1. hafnium platinum gallium phosphide (Hf₂Pt₂GaP) [No. 122]: ML-r2SCAN elastic stiffness constant C66 83.2 GPa
2. Cr-Sn-Ir compound CrSnIr₆ [No. 123]: ML-r2SCAN spectral reflectance R(λ) at 650 nm 63.2 %
3. yttrium magnesium rhodium antimonide (Y₂MgRh₄Sb₃) [No. 115]: ML-r2SCAN solar-weighted absorptance of an optically thick sample 47.1 %
4. VBO₄ (0 1 0) [No. 2], from the bulk band edges: ML-r2SCAN E_vac − E_CBM 5.49 eV
5. Co₃₂Si₁₅B [No. 6]: ML-r2SCAN magnitude of the spin polarization at the Fermi level 29.9 %
6. CdB₂ZnO₅ [No. 140]: ML-r²SCAN + SOC r²SCAN bandgap including SOC 2.98 eV
7. strontium bismuth selenide (SrBiSe₃) [No. 12]: ML-r²SCAN+rVV10 Debye temp. 181 K
8. Mn-Hf-Ga compound Mn₂HfGa [No. 225]: ML-r2SCAN spin polarization of the current 33 %
9. boron monophosphide [No. 216], evaluated at temperature T = 300 K: ML-r2SCAN Γ_4ph as a percentage of Γ_total for heat-carrying phonons 2.39
10. Ba-Ca-Hf compound Ba₂CaHf [No. 65]: ML-r²SCAN+rVV10 solar-weighted absorptance of an optically thick sample 42.2 %
11. potassium gadolinium oxide (KGdO₂) [No. 166]: ML-r²SCAN+rVV10 shifted to the HSE06 gap direct absorption coefficient at 589 nm 0.0 per μm
12. neodymium lutetium copper oxide (Nd₁₅LuCu₁₆O₄₈) [No. 146]: ML-r²SCAN+U (remark: 4f moments left out) magnetisation μ0M 0.005 T
13. lanthanum rhodium telluride (LaRhTe₂) [No. 38]: ML-r²SCAN+rVV10 root mean square (RMS) electron velocity on the Fermi surface 3.67 ×10⁵ m/s
14. Gd₃GaO₃S₃ [No. 2], evaluated at temperature T = 300 K: ML-r2SCAN polycrystalline lattice thermal conductivity (100 nm grain size) 2.32 W m-1 K-1
15. cobalt zirconium antimonide (Co₂ZrSb) [No. 194]: ML-r2SCAN mean imaginary dielectric constant ε₂ due to interband transitions at wavelengths of 800 to 2500 nm 23.7
16. Hf₂ON₂ [No. 1]: ML-r²SCAN shifted to the HSE06 gap predicted excess of the optical onset over the energy gap 0.339 eV